# Estimates from a network trained on simulations for real and hypothetical materials (not first-principles results)

* monolayer PtS2/Cu(110) interface: ML-r²SCAN+rVV10 with HSE06 band edges (remark: this method failed a lab check) E_c − E_F at the interface 0.99 eV
* monolayer BiOCl/W(110) interface: ML-r²SCAN+rVV10 with HSE06 band edges (remark: this method failed a lab check) E_c − E_F at the interface -0.41 eV
* monolayer SnO/Ti(0001) interface: ML-r²SCAN+rVV10 with HSE06 band edges (remark: this method failed a lab check) E_c − E_F at the interface 1.63 eV
* monolayer phosphorene/Cd(0001) interface: ML-r²SCAN+rVV10 with HSE06 band edges (remark: this method failed a lab check) E_c − E_F at the interface 0.28 eV
* monolayer WSSe (S side down) on AuAl2(111): ML-r²SCAN+rVV10 with HSE06 band edges (remark: this method failed a lab check) E_c − E_F at the interface 0.45 eV
* monolayer ZrSe3 on AuAl2(111): ML-r²SCAN+rVV10 with HSE06 band edges (remark: this method failed a lab check) E_c − E_F at the interface 0.28 eV
* monolayer MoSSe (S side down)/TaN(100) interface: ML-r²SCAN+rVV10 with HSE06 band edges (remark: this method failed a lab check) E_c − E_F at the interface 0.42 eV
* monolayer Bi2Se3/As(0001) interface: ML-r²SCAN+rVV10 with HSE06 band edges (remark: this method failed a lab check) E_c − E_F at the interface -0.67 eV